{"compound": "Pt(111)–Ta-ended Ta₂N(10−11) (ε-Fe2N structure) interface", "method": "ML-r2SCAN+rVV10", "remark": "this method failed a lab check", "interfacial work of separation [J/m2]": 5.73}
{"compound": "Pd(001)–NaTaO₃(120) (orthorhombic perovskite structure) interface", "method": "ML-r2SCAN+rVV10", "remark": "this method failed a lab check", "interfacial work of separation [J/m2]": 0.95}
{"compound": "Rh(111)–ZrC(001) (rock salt structure) interface", "method": "ML-r2SCAN+rVV10", "remark": "this method failed a lab check", "interfacial work of separation [J/m2]": 3.57}
{"compound": "Ag(001) on Pd2Si(11−21) (Fe2P structure)", "method": "ML-r2SCAN+rVV10", "remark": "this method failed a lab check", "interfacial work of separation [J/m2]": 2.30}
{"compound": "CuZn(110)–Si₃N₄(10−10) (β-silicon nitride structure) interface", "method": "ML-r2SCAN+rVV10", "remark": "this method failed a lab check", "interfacial work of separation [J/m2]": 1.91}
{"compound": "Sn(100)–IrO₂(110) (rutile structure) interface", "method": "ML-r2SCAN+rVV10", "remark": "this method failed a lab check", "interfacial work of separation [J/m2]": 2.27}
{"compound": "Al(111)–W₂B(101) (CuAl2 structure) interface", "method": "ML-r2SCAN+rVV10", "remark": "this method failed a lab check", "interfacial work of separation [J/m2]": 3.95}
{"compound": "CuZn(110)–SrF₂(111) (fluorite structure) interface", "method": "ML-r2SCAN+rVV10", "remark": "this method failed a lab check", "interfacial work of separation [J/m2]": 0.40}